Surrogate-model predictions

Formula; Symmetry; System; Functional; Remark; Result
3C-carborundum; -; titanium interstitial migration, +2 charge state; ML-estimated DFT-HSE06; -; migration barrier 2.5 eV
polar orthorhombic hafnium dioxide; -; phosphorus interstitial migration, +3 charge state; estimated DFT-r2SCAN; -; migration barrier 1.44 eV
wurtzite aluminium nitride; P6₃mc, hexagonal; phosphorus–zinc defect pair (P_Al–Zn_Al); ML-estimated DFT-HSE06; -; Eb (isolated defects minus complex) for (P_Al-Zn_Al) (q = -3) from P_Al (q = -2) + Zn_Al (q = -1) -0.63 eV
corundum (aluminium oxide); -; zirconium–copper defect pair (Zr_Al–Cuᵢ); ML-DFT-HSE06; shallow levels aren't counted; donor level (+/0) above Ev 6.22 eV
α-quartz SiO2; P3221; interstitial Cr next to interstitial O; ML-DFT-HSE06; -; Eb (isolated defects minus complex) for (Crᵢ-Oᵢ) (q = +1) from Crᵢ (q = +1) + Oᵢ (q = 0) 2.47 eV
GeO2; P3121; B migration by the interstitial mechanism, α-quartz, charge -1; ML-estimated DFT-HSE06; -; migration barrier 2.04 eV
diamond cubic Si; Fd-3m; Ag on Si's site next to interstitial Co; ML-predicted DFT-HSE06; -; Eb (isolated defects minus complex) for (Ag_Si-Coᵢ) (q = +1) from Ag_Si (q = 0) + Coᵢ (q = +1) 0.7 eV
diamond (carbon); -; scandium–iron defect pair (Sc_C–Feᵢ); ML-predicted DFT-HSE06; -; Eb (isolated defects minus complex) for (Sc_C-Feᵢ) (q = +1) from Sc_C (q = 0) + Feᵢ (q = +1) 2.99 eV
hexagonal boron nitride; -; gold interstitial migration, neutral; estimated DFT-r2SCAN; -; migration barrier 0.23 eV